Surrogate-model predictions

Formula & Symmetry & System & Theory & Result \\
\hline
zircon-type HfSiO4 & - & nearest-neighbor pair of F on the O site and C replacing an O atom & ML-HSE06 & binding energy (positive if they attract) (C_O(-1) + F_O(+1) → C_O–F_O(0)) 0.99 eV \\
monoclinic HfO2 & - & Sn in place of one Hf atom paired with a Na interstitial & estimated HSE06 & binding energy associated with Sn_Hf(-2) + Na_i(+1) → Sn_Hf–Na_i(-1) 0.75 eV \\
HfZrO4 & Pc & In_Zr substitution paired with Sr substituting for Hf, an ordered alloy & surrogate HSE06 & reaction energy gain for In_Zr(-1) + Sr_Hf(+1) → In_Zr–Sr_Hf(0) 0.56 eV \\
wurtzite GaN & - & one Li atom in an interstitial position adjacent to an interstitial F atom & ML-estimated HSE06 & neutral complex dissociation energy 3.43 eV \\
diamond cubic Si & - & Zn on Si's site next to interstitial N & ML-predicted HSE06 & binding energy evaluated at the valence band's top 1.5 eV \\
hexagonal BN & - & Mo_B-Na_i pair & ML-estimated HSE06 & fixed-charge binding energy (q = -1) 2.4 eV \\
4H-SiC & P63mc & As on Si's site next to Se on C's site & ML-HSE06 & charge-conserving binding energy for As_Si(+1) + Se_C(0) + e⁻ → As_Si–Se_C(0) 0.8 eV \\
alpha-quartz SiO2 & - & S_O substitutional defect in the first coordination shell of the F_i defect & surrogate HSE06 & energy gain upon S_O(0) + F_i(-1) → S_O–F_i(-1) 0.57 eV \\
α-Al2O3 & - & one Na atom in an interstitial position directly beside Ge occupying one Al site & ML-HSE06 & charge-neutral pair binding energy 3.58 eV \\
zinc-blende GaAs & - & nearest-neighbour pair of the P-on-Ga substitution and the K_i defect & estimated HSE06 & binding energy (Fermi level at mid-gap) 0.02 eV \\
hexagonal La2O3 & P-3m1 & strontium at a lanthanum site beside carbon replacing a lanthanum atom & ML-predicted HSE06 & energy lowering upon pairing, C_La(+3) + Sr_La(0) → C_La–Sr_La(+3) 0.91 eV \\
alpha-Ge & - & Y on Ge's site next to interstitial Li & surrogate HSE06 & energy released by the reaction Y_Ge(-1) + Li_i(+1) → Y_Ge–Li_i(0) 0.46 eV \\